orthorhombic SrZrO$_3$(001) on top of orthorhombic GeAsSe(001) | ML-r2SCAN+rVV10 with HSE06 band edges | VBO (SrZrO$_3$ − GeAsSe): -0.86 eV
rhombohedral RbHoSe$_2$(10-11) on top of 4H SiC(10-10), coincidence cell 2 | ML-r2SCAN+rVV10 with HSE06 band edges (remark: 4f levels left out) | VBO (RbHoSe$_2$ − SiC): 0.05 eV
hexagonal ZnO(0001)A on top of monoclinic MgV$_2$O$_6$(10-1) | ML-r2SCAN+rVV10 with HSE06 band edges | VBO (ZnO − MgV$_2$O$_6$): 0.93 eV
Immm CsS(011) on I-42d CuInSe2(101) | ML-r2SCAN+rVV10 with HSE06 band edges | VBO (CsS − CuInSe$_2$): 0.05 eV
trigonal SrMg$_2$N$_2$(0001) on top of cubic BeSe(110), coincidence cell 2 | ML-r2SCAN+rVV10 with HSE06 band edges | VBO (SrMg$_2$N$_2$ − BeSe): 2.02 eV
P21/m V2O5(001) on P21212 As2SO6(001) | ML-r2SCAN+rVV10 with HSE06 band edges | VBO (V$_2$O$_5$ − As$_2$SO$_6$): -1.60 eV
trigonal MgO$_2$H$_2$(0001) on top of fluorite CaF$_2$(111) | ML-r2SCAN+rVV10 with HSE06 band edges | VBO (MgO$_2$H$_2$ − CaF$_2$): 3.38 eV
F-43m HoAuSn(110) on R-3m GeSb2Te4(0001) | ML-r2SCAN+rVV10 with HSE06 band edges (remark: 4f levels left out) | VBO (HoAuSn − GeSb$_2$Te$_4$): 0.41 eV
trigonal Er$_2$O$_2$Se(01-11) on top of trigonal MgCl$_2$(0001) | ML-r2SCAN+rVV10 with HSE06 band edges (remark: 4f levels left out) | VBO (Er$_2$O$_2$Se − MgCl$_2$): 4.24 eV
cubic NaBr(100) on top of orthorhombic GdAlO$_3$(100) | ML-r2SCAN+rVV10 with HSE06 band edges (remark: 4f levels left out) | VBO (NaBr − GdAlO$_3$): 0.43 eV
tetragonal BaSe$_3$(001) on top of cubic Ga(111), coincidence cell 2 | ML-r2SCAN+rVV10 with HSE06 band edges | VBO (BaSe$_3$ − Ga): -0.92 eV
tetragonal Zn$_3$P$_2$(001) on top of monoclinic HfO$_2$(11-1) | ML-r2SCAN+rVV10 with HSE06 band edges | VBO (Zn$_3$P$_2$ − HfO$_2$): 4.27 eV
Fm-3m KF(100) on R3m BaTiO3(11-20) | ML-r2SCAN+rVV10 with HSE06 band edges | VBO (KF − BaTiO$_3$): -2.46 eV
orthorhombic CrSBr(001) on top of cubic Ge(110), coincidence cell 2 | ML-r2SCAN+rVV10 with HSE06 band edges | VBO (CrSBr − Ge): -1.69 eV
tetragonal SnO(001) on top of B$_2$AsP(112) [P-4m2] [zincblende (110)], coincidence cell 3 | ML-r2SCAN+rVV10 with HSE06 band edges | VBO (SnO − B$_2$AsP): 0.11 eV
TiO$_2$(112) [I4$_1$/amd] on top of tetragonal CuInSe$_2$(101) | ML-r2SCAN+rVV10 with HSE06 band edges | VBO (TiO$_2$ − CuInSe$_2$): -2.89 eV
SnSe(010) [Cmcm] on top of tetragonal ZnGeAs$_2$(101) | ML-r2SCAN+rVV10 with HSE06 band edges | VBO (SnSe − ZnGeAs$_2$): 0.12 eV
P4/nmm LaOCl(001) on R-3m RbTmS2(10-14) | ML-r2SCAN+rVV10 with HSE06 band edges (remark: 4f levels left out) | VBO (LaOCl − RbTmS$_2$): -2.30 eV
I-42d AgAlTe2(103) on P42/mnm TiO2(100) | ML-r2SCAN+rVV10 with HSE06 band edges | VBO (AgAlTe$_2$ − TiO$_2$): 2.73 eV
trigonal SnS$_2$(0001) on top of hexagonal GaN(11-20) | ML-r2SCAN+rVV10 with HSE06 band edges | VBO (SnS$_2$ − GaN): -0.94 eV
monoclinic BiSe$_2$(100) on top of tetragonal CuGaSe$_2$(110) | ML-r2SCAN+rVV10 with HSE06 band edges | VBO (BiSe$_2$ − CuGaSe$_2$): -0.26 eV
α-Bi$_2$Ti$_4$O$_{11}$(100) on top of tetragonal SnO(001) | ML-r2SCAN+rVV10 with HSE06 band edges | VBO (Bi$_2$Ti$_4$O$_{11}$ − SnO): -2.49 eV
trigonal La$_2$O$_2$Se(0001) on top of TiO$_2$(100) [P4$_2$/mnm] | ML-r2SCAN+rVV10 with HSE06 band edges | VBO (La$_2$O$_2$Se − TiO$_2$): 1.92 eV
rhombohedral KNdTe$_2$(0001) on top of tetragonal Bi$_2$O$_2$Se(101) | ML-r2SCAN+rVV10 with HSE06 band edges (remark: 4f levels left out) | VBO (KNdTe$_2$ − Bi$_2$O$_2$Se): 1.08 eV